Estimated by a model fitted to DFT

{"compound": "o-hafnia", "space_group": "#29", "system": "Cuᵢ-C_O associate", "method": "estimated HSE06", "remark": "shallow levels aren't counted", "(-/3-) level relative to the valence band maximum [eV]": 5.41}
{"compound": "3C-SiC", "space_group": "F-43m", "system": "Ge on Si's site next to O on C's site", "method": "surrogate HSE06", "remark": "shallow levels aren't counted", "(+/0) level relative to the valence band maximum [eV]": 2.15}